Values estimated by a neural network for materials that may not exist (not first-principles results)

ML-r2SCAN with HSE06's shift run on potassium silicon phosphorus hafnium oxide glass (K₀.₃₇Si₀.₂₈P₀.₂₇Hf₀.₀₈O₁.₅₈) (remark: a learned potential made the glass; this method failed a lab check) finished: n (λ = 633 nm) = 1.531